Approximate values from a learned model for possibly hypothetical materials (not calculations).

compound  space group  functional  result
CuGe4O5  P1, #1  ML-r2SCAN+U  formation energy from the elements -1.22 eV/atom
Mn3NiRh2As3 (manganese nickel rhodium arsenide)  Amm2, #38  ML-r2SCAN  predicted band gap 0.00 eV